Surrogate-model predictions

ML-predicted r²SCAN+rVV10 gives rhombohedral SrCN2(11-20) covered by orthorhombic Ba2ZnSb2(010) an ideal work of separation (W_sep) of 0.7 J/m². ML-predicted r²SCAN+rVV10 predicts that hexagonal WN(10-10) covered by cubic Pd13Te3(100) has an ideal work of separation (W_sep) of 1.8 J/m². ML-predicted r²SCAN+rVV10 gives the Ni(111)/Ga2O3(11−20) (corundum structure) interface (remark: this method failed a lab check: a work of adhesion's change between two substrates) a separation work of 1.6 J/m². ML-predicted r²SCAN+rVV10 predicts that the Sb(0001)/O-terminated PtCoO2(0001) (delafossite structure) interface (remark: this method has passed no lab check, and failed one on pairs that react) has a separation work of 1.5 J/m².